Estimates, from a fitted model

Columns: ML-estimated electron effective mass m_e* [m₀]; ML-estimated thermal expansion coefficient [ppm/K]; ML-estimated atomic volume [Å³ per atom]; ML-estimated polycrystalline bulk modulus [GPa]; ML-estimated Debye temperature [kelvin]
La$_{0.4}$Pr$_{0.6}$Cu$_{0.4}$Te$_{2}$: 0.44 15.1 29 54 210
KBeSb: 0.45 20.7 28 31.2 280
AlGaSb$_{2}$: 0.10 5.6 29 57 280
FeAlZnO4 (R-3m): 4.4 7.7 10.1 190 640